Estimates from a network trained on simulations (not calculations):

Crystal & Space group & Case & Theory & Remark & Result \\
\hline
a-Zn0.88Ti0.07Hf0.05Ox & - & - & ML-r²SCAN with HSE06's shift & a learned potential made the glass; this method failed a lab check & predicted E_Tauc 2.67 eV \\
amorphous ZrO2 with an AgIn metal gate & - & - & ML-DFT-r2SCAN & a learned potential made the glass & unrelaxed W_sep 0.44 J/m² \\
amorphous strontium germanium yttrium oxynitride (Sr0.53Ge0.43Y0.04O0.637N0.542) & - & - & ML-DFT-r2SCAN & a learned potential made the glass & static relative permittivity ε_r 13.5 \\
NiB/AlGaN2 (000-1) Schottky junction & - & - & ML-r²SCAN with HSE06 band edges & this method failed a lab check & n-type Schottky barrier 1.54 eV \\
Ti3Pt3Se4O8 & R-3 & - & ML-r²SCAN+rVV10, quasi-harmonic to first order & - & mean linear thermal expansion coefficient at 300 K from r2SCAN 6.9 ×10⁻⁶ K⁻¹ \\
amorphous Ge39Si24S37 & - & - & ML-r²SCAN with HSE06's shift & a learned potential made the glass; this method failed a lab check & predicted E_Tauc 1.02 eV \\
Nb3Zn(221) slab & Pm-3n & - & ML-DFT-r2SCAN & - & specific surface energy 2.18 J/m² \\
Sc12P4NO & R3 & neutral Sc vacancy, μ_Sc at the Sc-rich limit & ML-DFT-r2SCAN & - & defect formation energy 1.03 eV \\
RhGa2 & Immm & - & ML-DFT-r2SCAN & - & bulk modulus B 146 GPa \\
Al0.4375Ga0.5625P0.3125Sb0.6875/GaP1−xSbx (x = 0.875) heterojunction on a (001) GaSb substrate & - & - & ML-HSE06 + SOC & this method failed a lab check & conduction band offset (GaP0.125Sb0.875 relative to Al0.4375Ga0.5625P0.3125Sb0.6875) -0.20 eV \\
CuAu2F8(001) slab & P21/c & from the bulk band edges & ML-DFT-r2SCAN & - & ionization potential 8.65 eV \\
amorphous Zn51Ga37Hf12 oxide & - & - & ML-r²SCAN+rVV10 & a learned potential made the glass & Young's modulus 103 GPa \\
PtIn2/β-Ga2O3 (100) Schottky junction & - & - & ML-r²SCAN with HSE06 band edges & this method failed a lab check & n-type Schottky barrier 0.48 eV \\
SnS2 & Fdd2 & As on Sn's site & ML-DD-RSH-CAM & further charges may be stable & (0/-) level relative to the valence band maximum 2.56 eV \\
amorphous Hf52La36Ti12 oxide & - & - & ML-r²SCAN+rVV10 & a learned potential made the glass & density 7.58 g cm⁻³ \\
(Gd,Y)O_x-inserted amorphous SiO2/HfO2 (inserted cations: 50% Gd, 50% Y) & - & - & ML-DFT-r2SCAN & a learned potential made the glass; this method failed a lab check; the HfO2 is largely crystalline & ΔV_T -0.425 V \\
InP/Cd0.125Mg0.875S on GaP(001) & - & - & ML-HSE06 + SOC & this method failed a lab check & conduction band offset (Cd0.125Mg0.875S relative to InP) 0.53 eV \\
Na2NiGeO4 & Pc & - & ML-r²SCAN+U & - & G 29.5 GPa \\
orthorhombic CaSnO3 (001) on CuGaSe2 (101) & - & - & ML-r²SCAN+rVV10 with HSE06 band edges & - & valence band offset (CaSnO3 relative to CuGaSe2) -2.91 eV \\
Ba3IrV2O9 & P-3m1 & - & ML-DFT-r2SCAN & - & bulk modulus B 175 GPa \\
a-Si0.54Na0.35B0.11O1.42 & - & - & ML-r²SCAN+rVV10 & a learned potential made the glass & formation energy E_f -2.74 eV/atom \\
amorphous titanium aluminum oxynitride (Ti0.59Al0.41O0.916N0.586) & - & - & ML-DFT-r2SCAN & a learned potential made the glass & predicted band gap including tail states 2.07 eV \\
Cu2CdSnS4 (001) on SrS (100) & - & - & ML-r²SCAN+rVV10 with HSE06 band edges & - & valence band offset (Cu2CdSnS4 relative to SrS) 0.58 eV \\
Ge3H4AlN2Cl3 & P-1 & - & ML-r²SCAN+rVV10 & - & average electron effective mass 1.05 mₑ \\
MgNi2Si & P63/mmc & - & ML-DFT-r2SCAN & - & plasma frequency ω_p 6.02 eV \\
Cr2Pd3Pt3 & Pmmm & one chromium and one platinum atom with their lattice sites swapped, charge: 0 & ML-DFT-r2SCAN & - & formation energy of a close antisite pair 0.28 eV \\
SrxCa1−xZrO3 (x = 0.5)/LaGaxIn1−xO3 (x = 0.5) heterojunction on a (001) CaSnO3 substrate & - & - & an ML model of a dielectric-dependent hybrid + SOC & this method failed a lab check & valence band offset (Sr0.5Ca0.5ZrO3 relative to LaGa0.5In0.5O3) -0.49 eV \\
HgS (mercury(II) sulfide) & R-3m & (10-14) surface & ML-DFT-r2SCAN & - & ionization potential 5.80 eV \\
Sr2Cu3O4I2 & I4/mmm & - & ML-PBEsol+U & without LO-TO splitting & top zone-centre optical mode 561 cm⁻¹ \\
RbTaN2 & I41/acd & interstitial Ta (Ta_i) diffusion, ion charge: 2, path: the easiest & ML-HSE06 on a learned potential's paths & - & migration energy barrier 1.48 eV \\
LiCu2Pu3O8 & R3 & - & ML-r²SCAN+U & - & hole mass 8.2 mₑ \\
MnFe3ScIn3O12 & C2/m & - & ML-r²SCAN+U & - & G 72 GPa \\